{"formula": "GaN–In0.1875Al0.5625Ga0.25N heterointerface, coherently strained to (0001)-oriented Al0.1875Ga0.8125N", "xc": "ML-HSE06 + spin-orbit coupling", "remark": "this method failed a lab check", "electron barrier from the first layer into the second [eV]": 0.07}
{"formula": "amorphous Ti86K14 oxynitride with 7% N", "xc": "ML-r2SCAN+rVV10", "remark": "a learned potential made the glass", "density [g/cm³]": 3.84}
{"formula": "orthorhombic barium tungsten oxide (Ba2WO4)", "sg": "No. 71", "xc": "ML-r2SCAN+U", "bulk modulus [GPa]": 129}
{"formula": "BaZrO3 (110)/Ba3V2O8 (0001) heterointerface", "xc": "ML-r2SCAN+rVV10 with HSE06 band edges", "valence offset (film less substrate) [eV]": 0.31}
{"formula": "β-(InxGa1−x)2O3 (x = 0.125)–β-AlInxGa1−xO3 (x = 0.5) heterointerface, coherently strained to (001)-oriented β-Sc2O3", "xc": "an ML model of a dielectric-dependent hybrid + spin-orbit coupling", "remark": "this method failed a lab check", "electron barrier from the first layer into the second [eV]": 0.29}
{"formula": "CdV on top of HfO2", "xc": "ML-r2SCAN", "remark": "a learned potential made the glass", "unrelaxed work of separation [J/m²]": 0.93}
{"formula": "EuBi2O4Cl", "sg": "P4/mmm", "case": "O vacancy, in the growth that favours it most", "xc": "ML-r2SCAN with HSE06 band edges", "remark": "further charges may be stable", "formation energy with Fermi level in mid gap [eV]": -0.09}
{"formula": "monoclinic Cs18O5Te3 (001) surface", "sg": "No. 11", "xc": "ML-r2SCAN", "work function [eV]": 1.80}